Machine-learning estimates, not calculations

At the estimated HSE06 level, substitutional Nb on the Si sublattice beside K in place of one Si atom in zircon-type HfSiO4 shows a defect-pair binding energy for K_Si(+2) + Nb_Si(+1) → K_Si–Nb_Si(+3) of -0.18 eV.
At the surrogate HSE06 level, substitutional B on the Ge sublattice next to a P_Ge substitution in zinc-blende SiGe in F-43m (an ordered alloy) shows a complex binding energy, B_Ge(-1) + P_Ge(+1) → B_Ge–P_Ge(0) of 0.2 eV.
At the ML-estimated HSE06 level, interstitial H next to interstitial Na in wurtzite BeO shows a complex binding energy with E_F at the valence band's top of -0.66 eV.
According to ML-HSE06, the Al_Sn-Sb_Sn pair in litharge-type SnO has a complex binding energy, Al_Sn(+1) + Sb_Sn(+1) → Al_Sn–Sb_Sn(+2) of -0.12 eV.
According to ML-estimated HSE06 hybrid DFT, a pair made of vanadium at an interstitial site and Ag replacing Zn in B4 ZnO has a binding energy (isolated defects minus complex) for Ag<sub>Zn</sub><sup>1-</sup> + vanadium<sub>i</sub><sup>3+</sup> → (Ag<sub>Zn</sub>-vanadium<sub>i</sub>)<sup>2+</sup> of 2.18 eV.
At the ML-HSE06 level, Ge on Si's site next to Si on O's site in alpha-quartz SiO2 in P3221 shows a complex binding energy with E_F at the valence band's top of 3.11 eV.
At the ML-HSE06 level, a fluorine interstitial beside a vacancy on the aluminum site in zinc-blende AlAs in F-43m shows a fixed-charge binding energy (q = -3) of -0.11 eV.
According to ML-HSE06, the Ni_Al-K_i pair in α-Al2O3 has a binding energy (positive if they attract) (between neutral defects) of 6.78 eV.